1. monoclinic Sr2In2SnIr2Os (space group Cm, #8): ML-r2SCAN phonon-limited resistivity at 300 K 42 μΩ cm
2. monoclinic Ag2Ga2SeO3 (space group C2, #5), neutral silver vacancy, Ag-rich: ML-r2SCAN formation energy 0.7 eV
3. tetragonal BaTe3(001)/tetragonal K2PtCl4(100) interface: ML-r2SCAN+rVV10 with HSE06 band edges valence offset (film less substrate) -0.6 eV
4. trigonal AlPO4(10-10) with a TiSi2(010) (Fddd) overlayer: ML-r2SCAN+rVV10 with HSE06 band edges (remark: this method failed a lab check) electron barrier 1.0 eV
5. Hf2SnTe2 (space group Pnma), (001) surface: ML-r2SCAN+D4 work function 4.5 eV
6. triclinic Si8H4F3N (space group P-1, #2): ML-r2SCAN+rVV10 formation energy -0.8 eV per atom
7. trigonal Ge2TeO6 (space group P31m, #157): ML-HSE06 estimated band gap 3.4 eV
8. orthorhombic Ca3Sb2O (space group Cmcm, #63), (010) surface: an ML model of the study of adsorption in HSE06 (starting from r2SCAN's structures) adsorption energy of H by HSE06 0.0 eV
9. orthorhombic CaB4S7 (space group Pmn2_1, #31), lithium atom occupying a calcium lattice site: ML-r2SCAN with HSE06 band edges (remark: further charges may be stable) transition level above valence band (0/-1) 0.5 eV
10. amorphous SiO2/HfO2 stack with an oxide layer whose cations are 75% silver and 25% samarium: ML-r2SCAN (remark: a learned potential made the glass; this method failed a lab check; the HfO2 is largely crystalline) threshold shift -0.88 V
11. amorphous 66.7In2O3–25SiO2–8.3ZnO (mol%): ML-r2SCAN+rVV10 (remark: a learned potential made the glass) Young's modulus 101 GPa
12. CdSe0.5625Te0.4375/Cd0.25Mg0.75Te on Hg0.5Cd0.5Te(001): ML-HSE06 + spin-orbit coupling (remark: this method failed a lab check) hole barrier from the first layer into the second 0.3 eV
13. LiLaF4 (space group Pm): ML-r2SCAN static dielectric constant 11
14. P6/mmm TiB2(10-11) on P42/nmc ZrO2(101): ML-r2SCAN+rVV10 (remark: this method failed a lab check) work of separation 1.8 J/m²
15. ZrSiTe/single-layer BiOCl: ML-r2SCAN+rVV10 unrelaxed work of separation 0.2 J/m²
16. orthorhombic ZnBe2In2As2Se2S (space group Imm2, #44): ML-r2SCAN electronic permittivity by r2SCAN 7.8
17. BaSnO3/LaSc0.5In0.5O3 interface (substrate: Sr0.5Pb0.5TiO3(001)): an ML model of a dielectric-dependent hybrid + spin-orbit coupling (remark: this method failed a lab check) hole barrier from the first layer into the second -0.8 eV
18. monoclinic AgIn(SO4)2 (space group C2/m, #12): ML-r2SCAN estimated band gap 3.0 eV
19. orthorhombic Ca3B2N4 (space group Cmce, #64): ML-r2SCANh estimated band gap 3.7 eV
20. tetragonal Mn-Zn-Cu-Ni compound Mn3ZnCu4Ni (space group I4/mmm, #139): ML-r2SCAN plasma frequency 5.1 eV
21. As(01-12)/single-layer MoSi2N4: ML-r2SCAN+rVV10 with HSE06 band edges (remark: this method failed a lab check) electron barrier 0.8 eV
22. chalcopyrite lithium selenogallate: ML-r2SCAN+rVV10 hole mass 0.7 m_e
23. tetragonal Be2ZnRh6S12 (beryllium zinc rhodium sulfide) (space group P4/mcc, #124), (210) surface: ML-PBEsol surface energy 1.1 J/m²
24. β-LaGaO3/β-(Al0.25Ga0.75)2O3 interface (substrate: β-Al0.25Ga1.75O3(−201)): an ML model of a dielectric-dependent hybrid + spin-orbit coupling (remark: this method failed a lab check) hole barrier from the first layer into the second 0.1 eV
25. Pt3Ni on amorphous ZrO2: ML-r2SCAN (remark: a learned potential made the glass; this method failed a lab check) effective work function 5.0 eV
26. amorphous Pb56Si44 oxide: ML-r2SCAN (remark: a learned potential made the glass) static dielectric constant 14
27. SrTi0.25Ge0.75O3/Ba0.5Pb0.5TiO3 interface (substrate: SrTiO3(001)): an ML model of a dielectric-dependent hybrid + spin-orbit coupling (remark: this method failed a lab check) electron barrier from the first layer into the second -0.7 eV
28. triclinic LiV4O10 (lithium vanadium oxide) (space group P-1, #2): ML-HSE06 estimated band gap 1.9 eV
29. monoclinic Ti4MnAl8Zn3Cu16 (space group Cm, #8): ML-r2SCAN (remark: without LO-TO splitting) highest zone-center phonon 339 cm⁻¹
30. In0.5Al0.3125Ga0.1875As/In0.5625Al0.4375As0.375P0.625 on Ge(110): ML-HSE06 + spin-orbit coupling (remark: this method failed a lab check) electron barrier from the first layer into the second 0.2 eV
31. rhombohedral MgPdF6(01-12) with a TaN(11-20) (P-6m2) overlayer: ML-r2SCAN+rVV10 (remark: this method failed a lab check) work of separation 4.9 J/m²
32. Ti2Bi3Sb (space group Fmm2): ML-r2SCAN estimated band gap 0.0 eV